Estimates, from a fitted model

Columns: ML-estimated band gap [eV]; ML-estimated volume per atom [Å³]
Ba3In12Sb4Se27 1.63 28
SiO0.06Se1.94 2.17 29
Cu2GeSe1.86S1.14 1.19 20
La2Pb2S7 1.47 25
In0.2Ga0.8As0.6P0.4 1.70 23
AsBa3LaO3 1.44 25
AgHo3S7Sn 2.25 21
Li9TbTe6 2.17 24
RbSe 1.89 40
K4Se14Zr3 1.88 28
Fe1.9Cu0.1O3 2.20 10.2
RuTe1.8S0.2 0.39 21
CuBi0.57Sb0.43SeO (space group P4/nmm) 0.84 17.3
In4Sb2.4Bi0.6S10 1.60 23
ZnSe0.98O0.02 2.57 22
InCuSe1.18S0.82 (space group #122) 1.13 23
C12F21S2V2 2.93 13.4
Ag9RuS14Ta3 2.11 24
K3CeCdSnS6 2.30 27
Mg0.2Sr0.8AgSb 0.59 26
Ba4CdGa6PbSe15 2.41 29
CsPbBr0.5Cl2.5 2.84 35
Rb0.6Li0.4F 10.40 16.9
Ge0.04Si0.96N0.94 3.59 12.2
O4TeZn 3.30 11.2
Sr0.98Co0.02PtBr4O12 2.50 15.9
InV4Se8 0.18 21
Na2O3Ti 4.18 13.0
Cs2LiPO4 6.46 17.5
CoMo3Se8 0.69 19.8
Ga2Hg4MgTe8 (space group #216) 0.79 32
Gd2Na2Sb2Se9 1.24 26